Machine-learning estimates, not calculations

crystal & theory & remark & work of separation W$_{sep}$ [J/m2] \\
\hline
GeO$_2$ (101) [P4$_2$/mnm]/GeF$_2$ (101) [P2$_1$2$_1$2$_1$] junction & ML-r²SCAN+rVV10 & - & 0.8 \\
Li (110) [Im$\bar{3}$m]/CaGa$_2$As$_2$ (11$\bar{2}$0) [R$\bar{3}$m] junction & ML-r²SCAN+rVV10 & this method failed a lab check: work of separation & 1.62 \\
Ti$_3$SiC$_2$ (10$\bar{1}$2) [P6$_3$/mmc]/Hf (10$\bar{1}$1) [P6$_3$/mmc] junction & ML-r²SCAN+rVV10 & - & 4.09 \\
ZrO$_2$ (100) [Pca2$_1$]/AgYTe$_2$ (001) [P$\bar{4}$2$_1$m] junction & ML-r²SCAN+rVV10 & - & 0.74 \\